Estimated by a model fitted to DFT

formula  functional  remark  result
MgTiO3 (10−14)/Li (110) interface  estimated r2SCAN+rVV10  this method failed a lab check: a work of adhesion's change between two substrates  interface separation energy 1.29 J/m²
Pm-3m ScRh3(110) on Fd-3m YRh2(110)  estimated r2SCAN+rVV10  -  work of separation per unit area 4.6 J/m²
rhombohedral NiS (10-11)/hexagonal SrAg5 (0001) junction  estimated r2SCAN+rVV10  -  work of separation per unit area 1.89 J/m²
tetragonal NbAs (101)/monoclinic SrBi2O4 (100) junction  estimated r2SCAN+rVV10  this method failed a lab check: work of separation  work of separation per unit area 0.65 J/m²
P4/mmm Sr2Nb5O9(001) on I-42d CdSiAs2(110)  estimated r2SCAN+rVV10  this method failed a lab check: work of separation  work of separation per unit area 1.08 J/m²
Fm-3m Cu(111) on P4/mmm TiAl(001)  estimated r2SCAN+rVV10  -  work of separation per unit area 4.06 J/m²
TaN (10-10) (P-62m)/trigonal ZrTe2 (0001) junction  estimated r2SCAN+rVV10  -  work of separation per unit area 1.47 J/m²
cubic PbTe (110)/tetragonal CuGaSe2 (110) junction  estimated r2SCAN+rVV10  -  work of separation per unit area 0.48 J/m²
marcasite-type CuSe2 (010)/cubic Fe4N (100) junction  estimated r2SCAN+rVV10  -  work of separation per unit area 3.38 J/m²
orthorhombic Pd2B (010)/tetragonal PdHg (110) junction  estimated r2SCAN+rVV10  -  work of separation per unit area 2.26 J/m²
Al-terminated Ti2AlN (0001)/K (110) interface  estimated r2SCAN+rVV10  this method has passed no lab check, and failed one on pairs that react  interface separation energy 0.84 J/m²
orthorhombic Ni2Ge (001)/rhombohedral NaLuS2 (10-14) junction  estimated r2SCAN+rVV10  this method failed a lab check: work of separation  work of separation per unit area 1.75 J/m²
Pnma Pt3Ge2(001) on Pm-3n Nb3Pt(111)  estimated r2SCAN+rVV10  -  work of separation per unit area 3.85 J/m²
rhombohedral CdCl2 (0001)/rhombohedral InF3 (01-12) junction  estimated r2SCAN+rVV10  -  work of separation per unit area 0.26 J/m²
R-3m B6P(0001) on P63mc AlN(10-10)  estimated r2SCAN+rVV10  -  work of separation per unit area 3.57 J/m²
L10 NbIr (110)/cubic Pd13Te3 (100) junction  estimated r2SCAN+rVV10  -  work of separation per unit area 4.31 J/m²
F-43m AlP(111)B on Pc Ag2ZnSiS4(010)  estimated r2SCAN+rVV10  -  work of separation per unit area 0.63 J/m²
cubic Ir (100)/cubic HfB12 (100) junction  estimated r2SCAN+rVV10  -  work of separation per unit area 6.13 J/m²
L-Mg2NF (001)/tetragonal SnO2 (110) junction  estimated r2SCAN+rVV10  -  work of separation per unit area 1.44 J/m²
Fm-3m ZrN(100) on Fm-3m ScS(100)  estimated r2SCAN+rVV10  -  work of separation per unit area 1 J/m²
L12 HfIr3 (100)/cubic YMg (100) junction  estimated r2SCAN+rVV10  -  work of separation per unit area 4.76 J/m²
β-Mn-type Mo3Al2C (100)/tetragonal TiAlN2 (001) [rock salt (100)] junction  estimated r2SCAN+rVV10  -  work of separation per unit area 3.85 J/m²
hexagonal FeSn (20-21)/monoclinic BaBiO3 (10-1) junction  estimated r2SCAN+rVV10  this method failed a lab check: work of separation  work of separation per unit area 2.19 J/m²
P4/mmm TaRu(110) on P6/mmm ThIr5(0001)  estimated r2SCAN+rVV10  -  work of separation per unit area 6.02 J/m²